# Approximate values from a learned model

Q: What does ML-r2SCAN+rVV10 give for a film of Au(001) on Si-terminated W5Si3-type W5Si3(110) (remark: this method failed a lab check)?
A: The reversible work per unit area to separate the interface into two free surfaces is 2.50 J/m².

Task: estimate the ML-r2SCAN+rVV10 result for a film of Mo(110) on Co2Si-type Ni2Si(100) (remark: this method failed a lab check).
Answer: reversible work per unit area to separate the interface into two free surfaces 4.44 J/m²

Q: What does ML-r2SCAN+rVV10 give for a film of Ir(001) on antifluorite-type Li2O(110) (remark: this method failed a lab check)?
A: The reversible work per unit area to separate the interface into two free surfaces is 1.73 J/m².

Task: estimate the ML-r2SCAN+rVV10 result for a film of Pd(001) on TiSi2(111) (C54 type) (remark: this method failed a lab check).
Answer: reversible work per unit area to separate the interface into two free surfaces 4.33 J/m²

Q: What does ML-r2SCAN+rVV10 give for Na(110) on SrMoO4(112) (scheelite structure) (remark: this method failed a lab check)?
A: The reversible work per unit area to separate the interface into two free surfaces is 0.62 J/m².

Task: estimate the ML-r2SCAN+rVV10 result for a film of Ag(111) on Si-terminated caesium chloride-type RuSi(111) (remark: this method failed a lab check).
Answer: reversible work per unit area to separate the interface into two free surfaces 2.20 J/m²

Q: What does ML-r2SCAN+rVV10 give for a film of Cu(111) on Al-terminated 312 MAX-type Ti3AlC2(0001) (remark: this method failed a lab check)?
A: The reversible work per unit area to separate the interface into two free surfaces is 3.32 J/m².

Q: What does ML-r2SCAN+rVV10 give for a film of Os(0001) on TiO2(001) (brookite type) (remark: this method failed a lab check)?
A: The reversible work per unit area to separate the interface into two free surfaces is 1.46 J/m².

Q: What does ML-r2SCAN+rVV10 give for a film of Co(0001) on anti-anatase-type Mo2N(100) (remark: this method failed a lab check)?
A: The reversible work per unit area to separate the interface into two free surfaces is 3.73 J/m².

Task: estimate the ML-r2SCAN+rVV10 result for a film of Sb(0001) on Sn-terminated 211 MAX-type Zr2SnC(0001) (remark: this method failed a lab check).
Answer: reversible work per unit area to separate the interface into two free surfaces 0.79 J/m²

Task: estimate the ML-r2SCAN+rVV10 result for a film of Nb(110) on wolframite-type MgWO4(010) (remark: this method failed a lab check).
Answer: reversible work per unit area to separate the interface into two free surfaces 1.48 J/m²

Q: What does ML-r2SCAN+rVV10 give for a film of Mo(110) on calcium hexaboride-type LaB6(111) (remark: this method failed a lab check)?
A: The reversible work per unit area to separate the interface into two free surfaces is 3.20 J/m².